Surrogate-model predictions

| Crystal | Theory | Remark | Result |
|---|---|---|---|
| Fm-3m Th(111) on Fm-3m MgO(100) | surrogate r2SCAN+rVV10 | this method failed a lab check: work of separation | work of separation (WoS) 0.84 J m⁻² |
| P-Ti3AlC(100)/B2 TbZn(100) stack | surrogate r2SCAN+rVV10 | - | work of separation (WoS) 3.06 J m⁻² |
| hexagonal Ta3AlC2(0001)/cubic ZrRh3(111) stack | surrogate r2SCAN+rVV10 | - | work of separation (WoS) 5.35 J m⁻² |
| α-Co2Si(101)/α-B6O(10-11) stack | surrogate r2SCAN+rVV10 | this method failed a lab check: work of separation | work of separation (WoS) 3.36 J m⁻² |
| P42/mnm V8N(110) on F-43m CuI(110) | surrogate r2SCAN+rVV10 | this method failed a lab check: work of separation | work of separation (WoS) 2.1 J m⁻² |
| P63mc BeO(10-10) on Cmcm InBr(010) | surrogate r2SCAN+rVV10 | - | work of separation (WoS) 0.42 J m⁻² |
| Pm-3m HoHg(110) on Fm-3m RbCl(110) | surrogate r2SCAN+rVV10 | this method failed a lab check: work of separation | work of separation (WoS) 0.62 J m⁻² |
| orthorhombic Ru5Si3(010)/tetragonal CuAu(110) stack | surrogate r2SCAN+rVV10 | - | work of separation (WoS) 3.1 J m⁻² |
| cubic TiW(110) [bcc (110)]/cubic MgAg(100) stack | surrogate r2SCAN+rVV10 | - | work of separation (WoS) 2.7 J m⁻² |
| orthorhombic Pt2Ge3(201)/cubic PrH2(111) stack | surrogate r2SCAN+rVV10 | - | work of separation (WoS) 1.95 J m⁻² |
| hexagonal PtSb(10-10)/hexagonal Nb2GaC(0001) stack | surrogate r2SCAN+rVV10 | - | work of separation (WoS) 3.32 J m⁻² |
| tetragonal PbClF(001)/orthorhombic Sr3Sn2O7(100) stack | surrogate r2SCAN+rVV10 | - | work of separation (WoS) 0.57 J m⁻² |
| monoclinic TiO(20-1)/cubic NaCl(100) stack | surrogate r2SCAN+rVV10 | this method failed a lab check: work of separation | work of separation (WoS) 0.61 J m⁻² |
| tetragonal TiAl3(112)/tetragonal PdHg(101) stack | surrogate r2SCAN+rVV10 | - | work of separation (WoS) 2.68 J m⁻² |
| Im-3m Mo(100) on P4/mmm SrNb4O6(001) | surrogate r2SCAN+rVV10 | - | work of separation (WoS) 2.29 J m⁻² |
| La(111) in contact with orthorhombic perovskite-structured NaTaO3(010) | surrogate r2SCAN+rVV10 | this method failed a lab check: a work of adhesion's change between two substrates | interfacial cleavage energy 1.15 J m⁻² |
| Fm-3m Cu(110) on Cmcm HfSi2(021) | surrogate r2SCAN+rVV10 | - | work of separation (WoS) 3.01 J m⁻² |
| rhombohedral perovskite LaCuO3(10-14)/rhombohedral RbLaSe2(10-14) stack | surrogate r2SCAN+rVV10 | this method failed a lab check: work of separation | work of separation (WoS) 1.02 J m⁻² |
| orthorhombic PtGe(101)/cubic YPd3(110) stack | surrogate r2SCAN+rVV10 | - | work of separation (WoS) 2.93 J m⁻² |
| hexagonal LiPd(0001)/hexagonal Sc2O2S(0001) stack | surrogate r2SCAN+rVV10 | this method failed a lab check: work of separation | work of separation (WoS) 1.27 J m⁻² |
| Ti(0001) in contact with fluorite-structured BaF2(110) | surrogate r2SCAN+rVV10 | this method failed a lab check: a work of adhesion's change between two substrates | interfacial cleavage energy 0.91 J m⁻² |
| cubic BaSnO3(100)/hexagonal YSF(10-10) stack | surrogate r2SCAN+rVV10 | - | work of separation (WoS) 0.81 J m⁻² |
| rhombohedral Ti5Al2C3(0001)/tetragonal Hf2Ge(112) stack | surrogate r2SCAN+rVV10 | - | work of separation (WoS) 3.68 J m⁻² |
| body-centered cubic V(100)/trigonal Co2AlSi2(01-11) stack | surrogate r2SCAN+rVV10 | - | work of separation (WoS) 3.79 J m⁻² |
| Pb(111) in contact with Ru-terminated caesium chloride-structured RuSi(111) | surrogate r2SCAN+rVV10 | this method has passed no lab check, and failed one on pairs that react | interfacial cleavage energy 2.02 J m⁻² |
| cubic YPd3(100)/half-Heusler LiAlSi(110) stack | surrogate r2SCAN+rVV10 | this method failed a lab check: work of separation | work of separation (WoS) 3.29 J m⁻² |
| tetragonal KInTe2(110)/tetragonal AgAlSe2(110) stack | surrogate r2SCAN+rVV10 | - | work of separation (WoS) 0.83 J m⁻² |
| γ-Sr2GeSe4(100)/trigonal GaPO4(10-10) stack | surrogate r2SCAN+rVV10 | - | work of separation (WoS) 0.77 J m⁻² |
| body-centered cubic K(110)/cubic LuS(100) stack | surrogate r2SCAN+rVV10 | - | work of separation (WoS) 0.35 J m⁻² |
| P6/mmm NbB2(10-11) on Fm-3m Mg2Si(111) | surrogate r2SCAN+rVV10 | this method failed a lab check: work of separation | work of separation (WoS) 1.31 J m⁻² |
| P63/mmc MnSb(10-10) on I4mm BaSrTi2O6(100) [perovskite (110)] | surrogate r2SCAN+rVV10 | this method failed a lab check: work of separation | work of separation (WoS) 1 J m⁻² |
| γ-Ni(111)/monoclinic NbAs2(001) stack | surrogate r2SCAN+rVV10 | - | work of separation (WoS) 3.69 J m⁻² |